crystal & space group & functional & result \\
\hline
In in Ni at 600 K & - & ML-DFT-r2SCAN & Gibbs energy of GB segregation -0.74 eV \\
Mo2Sb & Cmcm & ML-DFT-r2SCAN & K0 108 GPa \\